{"compound": "BiGe4TeSe2", "space_group": "P2/m", "method": "ML-r2SCAN+rVV10", "predicted band gap [eV]": 0.00}
{"compound": "Bi₂V₂Mn₃Sr₃O₁₇ (120)", "space_group": "P2/c", "system": "from the bulk band edges", "method": "ML-HSE06", "ionization potential [eV]": 6.92}
{"compound": "As(0001) contact to 1L WS₂", "method": "ML-r2SCAN+rVV10", "unrelaxed work of separation [J/m²]": 0.27}
{"compound": "Cu2HgSnTe4", "space_group": "I-42m", "system": "(102) surface", "method": "ML-r2SCAN+rVV10", "ionization potential [eV]": 4.94}
{"compound": "Ba contact on GaAs(100)", "method": "ML-r2SCAN", "interface energy [J/m²]": -2.39}
{"compound": "ZrCu5 on Ge(110)", "method": "ML-r2SCAN with HSE06 band edges", "remark": "this method failed a lab check", "electron barrier [eV]": 0.43}
{"compound": "β-Ga₁.₅In₀.₅O₃/β-Ga₁.₇₅Al₀.₂₅O₃ interface on a (010) β-Al₀.₅In₀.₅GaO₃ substrate", "method": "an ML model of a dielectric-dependent hybrid + SOC", "remark": "this method failed a lab check", "hole barrier from the first layer into the second [eV]": -0.05}
{"compound": "ZrSrO₃ (110)", "space_group": "Pm-3m", "system": "from the bulk band edges", "method": "ML-HSE06", "ionization potential [eV]": 6.93}
{"compound": "film of ZrSi₂(001) [Cmcm] on Ni₃N(10-11) [P6₃22]", "method": "ML-r2SCAN+rVV10", "remark": "this method failed a lab check", "work of separation [J/m²]": 4.09}
{"compound": "C₁₆H₁₄N₂O", "space_group": "P-1", "system": "vacancy-mediated N self-diffusion, ion charge: -1, path: the easiest", "method": "ML-r2SCAN+rVV10 on a learned potential's paths", "migration barrier [eV]": 1.17}
{"compound": "KC₃ON₄H", "space_group": "P2₁/c", "method": "ML-HSE06", "predicted band gap [eV]": 3.87}
{"compound": "Ti₃C₂Cl₂ contact to 1L GaSe", "method": "ML-r2SCAN+rVV10 with HSE06 band edges", "remark": "this method failed a lab check", "electron barrier [eV]": 1.24}
{"compound": "monolayer HfS2 on Sn(100)", "method": "ML-r2SCAN+rVV10 with HSE06 band edges", "remark": "this method failed a lab check", "electron barrier [eV]": 0.28}
{"compound": "GaF₃(10-14) [R-3c]/CuInTe₂(110) [I-42d] interface, lattice match 2", "method": "ML-r2SCAN+rVV10 with HSE06 band edges", "valence offset (film less substrate) [eV]": -6.10}
{"compound": "amorphous LaHfNbOx (La:Hf:Nb = 75:16:9)", "method": "ML-r2SCAN+rVV10", "remark": "a learned potential made the glass", "Young's modulus [GPa]": 87}
{"compound": "GaBa₂SbO₅ (011)", "space_group": "Pnma", "method": "ML-r2SCAN+rVV10", "ionization potential [eV]": 4.37}
{"compound": "CrAlMgS₄", "space_group": "Imma", "system": "temp. 300 K", "method": "ML-r2SCAN+U", "isotopically pure lattice thermal conductivity [W/(m K)]": 14.7}
{"compound": "MgCd4Te5", "space_group": "I-4m2", "system": "Li on Mg's site", "method": "ML-r2SCAN+rVV10 with HSE06 band edges", "remark": "further charges may be stable", "transition level above valence band (0/-1) [eV]": 0.08}
{"compound": "BeNi4", "space_group": "I4/m", "method": "ML-r2SCAN, quasi-harmonic to first order", "mean linear thermal expansion at 300 K by r2SCAN [10⁻⁶/K]": 10.7}
{"compound": "TaN(110) contact to 1L GaS", "method": "ML-r2SCAN+rVV10 with HSE06 band edges", "remark": "this method failed a lab check", "electron barrier [eV]": 1.17}
{"compound": "amorphous Ge–Si–Te (14 at.% Ge, 36 at.% Si and 50 at.% Te)", "method": "ML-r2SCAN", "remark": "a learned potential made the glass", "static dielectric constant": 14.1}
{"compound": "Cd(10-10) contact to 1L GaTe", "method": "ML-r2SCAN+rVV10 with HSE06 band edges", "remark": "this method failed a lab check", "electron barrier [eV]": 0.53}
{"compound": "Zr₃Na₄O₈ (210)", "space_group": "P4₁32", "system": "from the bulk band edges", "method": "ML-HSE06", "ionization potential [eV]": 6.35}
{"compound": "BiScO₃/KSb₀.₅Nb₀.₅O₃ interface on a (001) BaSn₀.₂₅Ti₀.₇₅O₃ substrate", "method": "an ML model of a dielectric-dependent hybrid + SOC", "remark": "this method failed a lab check", "hole barrier from the first layer into the second [eV]": 0.98}
{"compound": "SiO₂–Tl₃Hf interface", "method": "ML-r2SCAN", "remark": "a learned potential made the glass", "unrelaxed work of separation [J/m²]": 0.17}
{"compound": "VBiSe₄", "space_group": "Pbcn", "method": "ML-r2SCAN+rVV10", "shear modulus [GPa]": 13.3}
{"compound": "Cu₂ZnGeS₄(001) [I-42m]/BaS₃(001) [P-42₁m] interface, lattice match 2", "method": "ML-r2SCAN+rVV10 with HSE06 band edges", "valence offset (film less substrate) [eV]": 1.39}
{"compound": "GeTeSe", "space_group": "I212121", "method": "ML-r2SCAN and r2SCAN+rVV10", "static dielectric constant": 11.7}
{"compound": "GaN covered by Nb₀.₈Y₀.₂O₂.₃", "method": "ML-r2SCAN with hybrid band edges", "remark": "a learned potential made the glass; this method failed a lab check", "electron barrier [eV]": 0.94}
{"compound": "Nb3Ga2 on InGaP2(110)", "method": "ML-r2SCAN", "interface energy [J/m²]": 0.67}
{"compound": "Pd₇Se₄", "space_group": "P2₁2₁2", "method": "ML-r2SCAN", "resistivity at 300 K [μΩ cm]": 95}
{"compound": "La4Nb2O11", "space_group": "P-1", "system": "La and Nb on each other's sites, charge: 0", "method": "ML-r2SCAN", "energy to exchange two nearby atoms [eV]": 2.03}